ML-DFT (r2SCAN) predicts that YNbO4 (C2/c) has an average LTC at 300 K excluding isotope scattering, from r2SCAN Boltzmann transport calculations of 5 W/(m K).
ML-DFT (r2SCAN) gives tetragonal AgZn$_{2}$BO$_{4}$ (No. 82) an average LTC at 300 K excluding isotope scattering, from r2SCAN Boltzmann transport calculations of 5 W/(m K).